ML estimates for materials that may not exist:

Calculations on Ba2Ge4BiSb2 in P-1, #2 with ML-r²SCAN+rVV10 and r²SCAN yield an electron Fröhlich coupling constant of 0.48.
With ML-r²SCAN, we obtain for MnSrO2 in Pnma, #62 an electron Fröhlich coupling constant of 1.67.